Estimates for ideal, clean interfaces

{"formula": "P4/mmm BaNb4O6(100)/Fd-3m HfW2(100) junction", "xc": "surrogate r²SCAN+rVV10", "work of separation (WoS) [J/m^2]": 3.63}
{"formula": "I4/mmm Li2CN2(101) on R-3m RbSmO2(0001)", "xc": "surrogate r²SCAN+rVV10", "work of separation (WoS) [J/m^2]": 0.14}
{"formula": "Fd-3m SrPd2(100)/Pnma Ir2Si(001) junction", "xc": "surrogate r²SCAN+rVV10", "work of separation (WoS) [J/m^2]": 2.79}
{"formula": "Cmc2_1 disilicon dinitride oxide (110)/P4/nmm Ba2OTe(001) junction", "xc": "surrogate r²SCAN+rVV10", "work of separation (WoS) [J/m^2]": 1.73}
{"formula": "P63/mmc Ru(10-10) on Fm-3m Pd(100)", "xc": "surrogate r²SCAN+rVV10", "work of separation (WoS) [J/m^2]": 4.84}
{"formula": "P4_2/mnm ruthenium dioxide (110)/P4_2/mnm nickel fluoride (110) junction", "xc": "surrogate r²SCAN+rVV10", "remark": "this method failed a lab check: work of separation", "work of separation (WoS) [J/m^2]": 2.05}
{"formula": "Pm-3m cesium auride (110)/I4/mmm Na4OI2(001) junction", "xc": "surrogate r²SCAN+rVV10", "work of separation (WoS) [J/m^2]": 0.22}
{"formula": "Fm-3m zirconium carbide (100)/Pm-3m YMg(100) junction", "xc": "surrogate r²SCAN+rVV10", "work of separation (WoS) [J/m^2]": 2.17}
{"formula": "Fm-3m indium monotelluride (110)/I4/m Hf5Te4(100) junction", "xc": "surrogate r²SCAN+rVV10", "work of separation (WoS) [J/m^2]": 0.83}
{"formula": "R-3m bismuth(01-12)/Fm-3m copper(111) junction", "xc": "surrogate r²SCAN+rVV10", "work of separation (WoS) [J/m^2]": 1.79}
{"formula": "R-3m barium hexafluorotitanate (10-10)/Fd-3m zinc thioaluminate (100) junction", "xc": "surrogate r²SCAN+rVV10", "work of separation (WoS) [J/m^2]": 0.58}
{"formula": "P6/mmm vanadium diboride (10-11)/Pnma Ru2Si(100) junction", "xc": "surrogate r²SCAN+rVV10", "work of separation (WoS) [J/m^2]": 4.22}
{"formula": "I4/mmm SrGa4(112)/Pnma nickel monosilicide (111) junction", "xc": "surrogate r²SCAN+rVV10", "work of separation (WoS) [J/m^2]": 2.23}
{"formula": "P63/mmc BN(0001) on Cmcm Ca3VN3(010)", "xc": "surrogate r²SCAN+rVV10", "work of separation (WoS) [J/m^2]": 0.38}
{"formula": "Pm-3m TaIr3(100) on F-43m GaP(110)", "xc": "surrogate r²SCAN+rVV10", "remark": "this method failed a lab check: work of separation", "work of separation (WoS) [J/m^2]": 3.94}
{"formula": "I4/mmm molybdenum disilicide (101)/Cmcm FeAl6(001) junction", "xc": "surrogate r²SCAN+rVV10", "work of separation (WoS) [J/m^2]": 2.98}
{"formula": "F-43m TiCoSb(110) on F-43m LiZnN(110)", "xc": "surrogate r²SCAN+rVV10", "work of separation (WoS) [J/m^2]": 2.11}
{"formula": "P-3m1 ZrTe2(0001) on Fm-3m K2PdCl6(111)", "xc": "surrogate r²SCAN+rVV10", "remark": "this method failed a lab check: work of separation", "work of separation (WoS) [J/m^2]": 0.25}
{"formula": "C2/m CuAl(001) on Pm-3m ZrRh3(100)", "xc": "surrogate r²SCAN+rVV10", "work of separation (WoS) [J/m^2]": 5.49}
{"formula": "film of vanadium(110) on N-terminated Ti3AlN(111)", "xc": "surrogate r²SCAN+rVV10", "remark": "this method has passed no lab check, and failed one on pairs that react", "interfacial cleavage energy [J/m^2]": 5.06}
{"formula": "Pa-3 iron disulfide (100)/P2_1/m hafnium triselenide (001) junction", "xc": "surrogate r²SCAN+rVV10", "work of separation (WoS) [J/m^2]": 0.35}
{"formula": "P4_32_12 silica(001)/Fm-3m magnesium sulfide (100) junction", "xc": "surrogate r²SCAN+rVV10", "work of separation (WoS) [J/m^2]": 1.65}
{"formula": "Pm-3m AuZn(110)/Immm Ti3B4(001) junction", "xc": "surrogate r²SCAN+rVV10", "work of separation (WoS) [J/m^2]": 2.89}
{"formula": "P6_3/mcm pentatitanium trisilicide (10-10)/Fm-3m calcium sulfide (100) junction", "xc": "surrogate r²SCAN+rVV10", "remark": "this method failed a lab check: work of separation", "work of separation (WoS) [J/m^2]": 1.53}
{"formula": "Fd-3m LaPt2(111) on Ccce AuSn4(010)", "xc": "surrogate r²SCAN+rVV10", "work of separation (WoS) [J/m^2]": 2.26}
{"formula": "Im-3m Cs(100) on P-4m2 AlInAs2(112) [zincblende (110)]", "xc": "surrogate r²SCAN+rVV10", "remark": "this method failed a lab check: work of separation", "work of separation (WoS) [J/m^2]": 0.85}
{"formula": "Fd-3m HfW2(111) on Pm-3m TiRu(110)", "xc": "surrogate r²SCAN+rVV10", "work of separation (WoS) [J/m^2]": 5.21}
{"formula": "Fm-3m Co2MnSi(110) on Fdd2 Y3Ge5(011)", "xc": "surrogate r²SCAN+rVV10", "work of separation (WoS) [J/m^2]": 2.64}
{"formula": "Pm-3m NiAl(110) on R-3 CaSnO3(10-14)", "xc": "surrogate r²SCAN+rVV10", "remark": "this method failed a lab check: work of separation", "work of separation (WoS) [J/m^2]": 1.92}
{"formula": "F-43m CdSe(100) on Pa-3 RuSe2(100)", "xc": "surrogate r²SCAN+rVV10", "work of separation (WoS) [J/m^2]": 0.95}
{"formula": "Fd-3m LaRu2(111)/Pbcn dimolybdenum carbide (010) junction", "xc": "surrogate r²SCAN+rVV10", "work of separation (WoS) [J/m^2]": 3.8}
{"formula": "F-43m ScPtSb(110)/Fd-3m lanthanum hafnate (110) junction", "xc": "surrogate r²SCAN+rVV10", "work of separation (WoS) [J/m^2]": 0.9}